Estimated by a model fitted to DFT

Diffusing Fe interstitials, q = +3 in ZnTe in F-43m (zinc-blende) was studied in ML-estimated HSE06, where its long-range migration barrier equals 0.79 eV.